1. Zn2OSe (I-42d), at 300 K: ML-r²SCAN isotopically pure lattice thermal conductivity 12 W/(m·K)
2. Mg(N3)2·6H2O (Fmmm), at 300 kelvin: ML-r²SCAN isotopically pure lattice thermal conductivity 2.6 W/(m·K)
3. BeCaO2 (Pmc21), at 300 K: ML-r²SCAN isotopically pure lattice thermal conductivity 9 W/(m·K)
4. Ni(CrO)2(ReO4)2 (P21/c), at 300 kelvin: ML-r2SCAN+U isotopically pure lattice thermal conductivity 13 W/(m·K)
5. Cu2HgSnSeS3 (Cm): ML-r2SCAN+rVV10 average LTC at 300 K excluding isotope scattering, from r2SCAN Boltzmann transport calculations 1.7 W/(m·K)
6. BaPtV2O8 (P-43m), at 300 kelvin: ML-r²SCAN isotopically pure lattice thermal conductivity 2.0 W/(m·K)
7. ScIn3O6 (Ia-3), at 300 kelvin: ML-r²SCAN isotopically pure lattice thermal conductivity 11 W/(m·K)
8. Pb2V3O9 (P1), at 300 kelvin: ML-r2SCAN+U isotopically pure lattice thermal conductivity 1.5 W/(m·K)
9. Y2Te2S (Cm), at 300 kelvin: ML-r²SCAN isotopically pure lattice thermal conductivity 2.2 W/(m·K)
10. RbY3F10 (Fm-3m), at 300 kelvin: ML-r²SCAN isotopically pure lattice thermal conductivity 3.0 W/(m·K)
11. Mg4InPSe4 (Pmc21): ML-r²SCAN average LTC at 300 K excluding isotope scattering, from r2SCAN Boltzmann transport calculations 11 W/(m·K)
12. Ba2MnO4 (I4/mmm), at 300 kelvin: ML-r2SCAN+U isotopically pure lattice thermal conductivity 7 W/(m·K)
13. CuAg11PH3S10 (Pmn21), temperature: 300: ML-r²SCAN average LTC at 300 K excluding isotope scattering, from r2SCAN Boltzmann transport calculations 0.4 W/(m·K)
14. CaBiMgO2(AsO4) (Pnma): ML-r²SCAN average LTC at 300 K excluding isotope scattering, from r2SCAN Boltzmann transport calculations 2.2 W/(m·K)
15. CaSn2F9 (P1), at 300 kelvin: ML-r²SCAN isotopically pure lattice thermal conductivity 0.7 W/(m·K)
16. Al6As4Te3 (Imm2): ML-r2SCAN+rVV10 average LTC at 300 K excluding isotope scattering, from r2SCAN Boltzmann transport calculations 12 W/(m·K)